Estimated by a model fitted to DFT

crystal; functional; remark; result
Ca(001) on B-ended NbB2(0001) (aluminium diboride structure); ML-predicted r2SCAN+rVV10; this method has passed no lab check, and failed one on pairs that react; interface separation energy 3.1 J/m2
β′-NbRu(111)/L10 MnPt(110) stack; ML-predicted r2SCAN+rVV10; -; work of separation per unit area 4.1 J/m2
I41/a BaMoO4(001) on Pca21 CoAsS(100); ML-predicted r2SCAN+rVV10; -; work of separation per unit area 0.9 J/m2
MoSi2-type OsAl2(110)/tetragonal BaAl2Te4(100) stack; ML-predicted r2SCAN+rVV10; -; work of separation per unit area 1.3 J/m2